Ba2Y5RhO11 in P1 was studied in ML-r²SCAN, where its maximum e31,f of a clamped film equals 0.46 C/m2.
La5S2Br5O3 in P1 was studied in ML-r²SCAN, where its maximum e31,f of a clamped film equals 0.316 C/m2.
Within ML-r²SCAN, CaLaAlO4 in P212121 is found to have a maximum e31,f of a clamped film of 0.186 C/m2.
K2UF6 in P-62m was studied in ML-r2SCAN+U and HSE06, where its maximum e31,f of a clamped film equals 0.43 C/m2.
SrMnGeO5 in P212121 was studied in ML-r2SCAN+U and HSE06, where its maximum e31,f of a clamped film equals 0.177 C/m2.
Within ML-r2SCAN+rVV10 and r2SCAN, In2AlAsTe3 in Cm is found to have a maximum e31,f of a clamped film of 0.162 C/m2.
Mg2HfTeO6 in P1 was studied in ML-r2SCAN+U and HSE06, where its maximum e31,f of a clamped film equals 1.19 C/m2.
SmCrO4 in I4122 was studied in ML-r2SCAN+U and HSE06, where its maximum e31,f of a clamped film equals 0.158 C/m2.
Sr2GeSe4 in Ama2 was studied in ML-r2SCAN+rVV10 and r2SCAN, where its maximum e31,f of a clamped film equals 0.81 C/m2.
PbAl2O4 in Ama2 was studied in ML-r²SCAN, where its maximum e31,f of a clamped film equals 1.09 C/m2.
Na4Be3(PO4)3Br in P-43n was studied in ML-r²SCAN, where its maximum e31,f of a clamped film equals 0.208 C/m2.
Within ML-r²SCAN, CdBeS2 in I-42d is found to have a maximum e31,f of a clamped film of 0.206 C/m2.